Estimates, from a fitted model

# ML-estimated Debye temperature [kelvin]; ML-estimated highest zone-centre phonon frequency [cm⁻¹]; ML-estimated heat of formation [eV per atom]
ZrTe2Pd2, 184 218 -0.82
As7Cl3, 180 326 -0.30
Ba18Yb2Se15O6, 193 328 -2.51
GdSb5, 191 175 -0.44
Li3Zn2AsO6, 468 837 -2.01
V0.4Ru1.6, 456 239 -0.07
Re0.1Ga0.9 (space group Im-3m), 273 274 -0.13
LaPd1.7Rh0.3Ge2, 282 227 -0.88